compound	symmetry	case	theory	remark	result
amorphous silicon aluminum yttrium oxynitride (Al/(Si+Al+Y) = 0.16, Y/(Si+Al+Y) = 0.12, N/(N+O) = 0.35)	-	-	ML-r2SCAN+rVV10	a learned potential made the glass	Young's modulus 134 GPa
Re–6H-SiC(0001) interface	-	-	ML-r2SCAN	-	interface energy 1.92 J/m²
Cs3Sn2Cl7	I4/mmm	-	ML-HSE06	-	predicted band gap 1.76 eV
CoF7MgSc (100) surface	P21/c	-	ML-r2SCAN+U	-	surface energy 0.64 J/m2
BaTiO3/Sr0.5Ca0.5ZrO3, coherently strained to (001)-oriented La0.5Y0.5ScO3	-	-	an ML model of a dielectric-dependent hybrid + SOC	this method failed a lab check	hole barrier from the first layer into the second 0.89 eV
B4HgO7	Cmcm	-	ML-r2SCAN and HSE06	-	static dielectric constant 10.5
TbTe(100) (Fm-3m) contact on NdNbO4(110) (C2/c)	-	-	ML-r2SCAN+rVV10 with HSE06 band edges	this method failed a lab check; 4f levels left out	electron barrier 0.72 eV
Ba2Bi2Mg	Cmc21	Al_{Mg} center, at the chemical potential limit most favorable to the defect	ML-r2SCAN+rVV10 with HSE06 band edges	further charges may be stable	formation energy with Fermi level in mid gap 0.41 eV
C7Ca4O13	C2/m	-	ML-r2SCAN	-	formation energy -1.97 eV/atom
CrO12SrV4	P1	-	ML-r2SCAN+U	-	bulk modulus 55 GPa
LaNi2Zn9	I41/amd	-	ML-r2SCAN	-	shear modulus 46.4 GPa
ThNi2(0001) (P6/mmm) contact on ZrO2(111) (Fm-3m)	-	-	ML-r2SCAN+rVV10 with HSE06 band edges	this method failed a lab check	electron barrier 1.11 eV
Al6Au4CFe4Li2N3	P4/mmm	-	ML-r2SCAN	-	plasma frequency 3.06 eV
Rh(100)/1L PtTe2 contact	-	-	ML-r2SCAN+rVV10	-	unrelaxed work of separation 2.18 J/m²
a-SiO1.71N0.19 gate dielectric on Ge	-	-	ML-r2SCAN with hybrid band edges	a learned potential made the glass; this method failed a lab check	electron barrier 4.21 eV
Zn2Ti3O8	R-3m	-	ML-r2SCAN	-	electronic permittivity 5.25